Crystal; Space group; Case; Functional; γ_surf [J/m²]
Cs2Mg6Sc2Te3Se7; Cmcm, orthorhombic; (011) surface plane; ML-DFT-r2SCAN; 0.37
Sr2MnMoO6; I4/mmm; (111) surface; ML-DFT-r2SCAN; 1.03
NaV3Ti6Ta4NS25; P3; (0001) surface; ML-DFT-r2SCAN; 0.06
AgHgPO4; P21/c, monoclinic; (101) surface plane; ML-DFT-r2SCAN; 0.41
AgAl3Te5; P1; (11-1) surface; ML-r2SCAN+rVV10; 0.49
Pu4BH3O8; P21/m, monoclinic; (001) surface plane; ML-r2SCAN+U; 0.79
Ti2Al3TlS7; P2/c, monoclinic; (010) surface plane; ML-DFT-PBEsol; 0.25
MgPd2In; Cmcm, orthorhombic; (100) surface plane; ML-DFT-r2SCAN; 1.14